SrUO4 in Imma by ML-r2SCAN+U and HSE06 => ionic dielectric constant ε_ion 11.7
VMgSrO4F in #15 by ML-r²SCAN => ionic dielectric constant ε_ion 8.5
AlAuS2 in #115 by ML-r²SCAN => ionic dielectric constant ε_ion 2.43
ordered Cd0.5Mg0.5Se in #122 by ML-r²SCAN => ionic dielectric constant ε_ion 2.96